Surrogate-model predictions

| Crystal | System | Functional | Remark | Result |
|---|---|---|---|---|
| monoclinic gallium oxide | (Zr_Ga–Ni_i) defect complex | surrogate hybrid DFT (HSE06) | shallow levels aren't counted | trap level E_t − E_v (3+/2+) 2.06 eV |
| gallium arsenide (GaAs) | (Mg_Ga–P_Ga) defect complex | ML-estimated hybrid DFT (HSE06) | shallow levels aren't counted | trap level E_t − E_v (0/1-) 1.1 eV |
| anatase titanium dioxide | (Hf_Ti–Si_Ti) defect complex | estimated hybrid DFT (HSE06) | shallow levels aren't counted | trap level E_t − E_v (1+/0) 0.68 eV |
| alpha-tin monoxide | (Ti_Sn–C_i) defect complex | surrogate hybrid DFT (HSE06) | shallow levels aren't counted | trap level E_t − E_v (2+/0) 0.45 eV |